# Machine-learning estimates for known or invented materials

ML-RPBE predicts that the (3 3 1) facet of CrH2 (space group Fm-3m, #225) has an adsorption energy of N by RPBE of 0.15 eV.
an ML model of the study of adsorption in HSE06 (starting from r2SCAN's structures) predicts that the (10-12) facet of Sc6Ge8Te3S3 (space group P3m1, #156) has an adsorption energy of F by HSE06 of -1.74 eV.
ML-RPBE gives the (0 1 0) facet of Ga2AlAs6 (space group Pca2_1, #29) an adsorption energy of OH by RPBE of 0.14 eV.
an ML model of the study of adsorption in HSE06 (starting from r2SCAN's structures) gives the (1 1 2) facet of ZrPd6Bi (space group P4/mmm, #123) an adsorption energy of H by HSE06 of -0.67 eV.